Estimated by a model fitted to DFT

1. Fm-3m VN(100)/P63/mmc Sr(10-11): surrogate r²SCAN+rVV10 work of separation (WoS) 1.17 J/m2